# Estimates from a network trained on simulations for possibly hypothetical materials

monoclinic MgPd8V2 (C2/m) by ML-r²SCAN -> bare plasma frequency ω_pl 2.32 eV
LaPdP2Al2 (I4cm) by ML-r²SCAN -> bare plasma frequency ω_pl 3.40 eV
HfSc2Ti5B8W6 (P4mm) by ML-r²SCAN -> bare plasma frequency ω_pl 3.48 eV
FeCu5 (C2/m) by ML-r²SCAN -> bare plasma frequency ω_pl 5.67 eV